Compound, Symmetry, Method, Energy of formation [eV per atom]
tetragonal Co7Al2U4, "I4_1md, tetragonal", ML-r2SCAN meta-GGA, -0.16
orthorhombic LuYTe3, "Pnma, orthorhombic", ML-r2SCAN+rVV10, -1.58
trigonal MoNaSrO6, "P312, trigonal", ML-r2SCAN+U, -1.99
monoclinic Ce2CaLi3O6, "C2/m, monoclinic", ML-r2SCAN+U, -2.98